Machine-learning estimates, not calculations

estimated HSE06 run on 3C-SiC (space group F-43m), Ge on Si's site next to interstitial O finished: binding energy of the complex (positive if bound) for Fermi energy at the conduction band edge = -0.14 eV